Approximate values: calculated results with some random noise added.

Estimated complex binding energy (neutral defects, positive if bound) for a phosphorus-on-silicon substitution neighboring a fluorine-on-oxygen substitution in zircon-type ZrSiO4 (approximate DFT-HSE06): 2.44 eV.
Using approximate DFT-HSE06, we find that the complex binding energy (neutral defects, positive if bound) for the lithium interstitial neighboring a titanium-on-hafnium substitution in monoclinic hafnia (P2_1/c) is about 2.19 eV.
In approximate DFT-HSE06, the complex binding energy (neutral defects, positive if bound) associated with a zinc-on-tin substitution neighboring an antimony-on-tin substitution in rutile stannic oxide is 2.66 eV.
With approximate DFT-HSE06, the complex binding energy (neutral defects, positive if bound) for Mg on Ti's site next to Nb on Ti's site in rutile TiO2 (P42/mnm) (remark: sensitive to the host's soft mode) is 2.5 eV.
